Machine-learning estimates, not calculations

1. monoclinic hafnium(IV) oxide, interstitial vanadium adjacent to an oxygen interstitial: ML-estimated HSE06 (remark: shallow levels aren't counted) (1-/2-) defect level above the top of the valence band 4.57 eV
2. wurtzite GaN, Mn_Ga-Y_Ga complex: estimated HSE06 (remark: shallow levels aren't counted) transition level for +1/0 relative to the VBM 0.88 eV